Crystal & Space group & Case & Method & Remark & Result \\
\hline
Al2SiTe & P-3m1, No. 164 & - & ML-DFT-r2SCAN & - & electronic permittivity 9 \\
PdNiF2 & R-3m, No. 166 & - & ML-r²SCAN+U+rVV10 & - & plasma frequency 4.1 eV \\
amorphous Ta0.85Si0.15O2.425 & - & - & ML-r²SCAN+rVV10 & a learned potential made the glass & Young's modulus 87 GPa \\
Na2RbBO3 & Pmmn, No. 59 & Cl-on-O substitution & ML-DFT-HSE06 & further charges may be stable & transition level above valence band (0/-1) 4.4 eV \\